Estimates, from a fitted model

For each compound: ML-estimated thermal conductivity κ [W/mK]; ML-estimated volume modulus [gigapascals]; ML-estimated energy of formation [eV/atom]; ML-estimated thermal expansion coefficient [10⁻⁶/K]; ML-estimated volume per atom [Å³]
InSiS₃: 1.61 36.0 -0.77 11.8 22.2
PrOBiSe₂: 1.40 63 -1.74 14.8 24.1
Co0.8Mn0.2S: 4.66 84 -0.61 10.8 16.08
CdSi₄Se₈: 1.22 27.9 -0.57 11.9 25.7
AgRbCl₂: 0.57 24.3 -1.44 33.1 27.5
Yb₁.₀₇Sc₀.₉₃Si₂O₇: 4.77 157 -3.51 4.0 12.07
YbEu2As2: 1.93 48.3 -1.43 15.0 29.1
OsSm₂KO₆: 2.13 117 -2.65 9.9 14.16
CuVF₇ [Imma, No. 74]: 1.66 15.7 -2.42 21.4 13.52
Mg₃Ge [P6₃/mmc, No. 194]: 23.8 48.4 -0.21 20.4 20.6
MgGeP₂: 21.5 71 -0.41 4.3 21.9
Cd₀.₉Mg₀.₁Se: 3.10 53 -0.79 4.2 27.7
CrTe₅: 3.74 28.0 -0.15 17.1 29.6
BiFeCa: 3.44 51 -0.39 18.2 23.9
Pd4MoO7: 5.2 116 -1.04 7.5 12.83
CoCrTe₂: 2.75 52 -0.27 12.9 20.6